tetragonal BaTiO₃(210) covered by cubic MgTe₂(100); ML-r²SCAN+rVV10; interface dipole potential step ΔV 1.56 eV
ordered Ba₀.₅Sr₀.₅F₂ (space group P4/mmm, No. 123); ML-r²SCAN+SOC; E_g (r2SCAN+SOC) 7.09 eV
CaScSb₄Ru₂ (space group P6̄m2, No. 187); ML-DFT (r2SCAN); ε″ (interband, 1.25 eV) 23.1
TlS (space group R-3m); ML-r²SCAN+rVV10; cohesive energy per atom with spin-orbit coupling (SOC) 2.70 eV/atom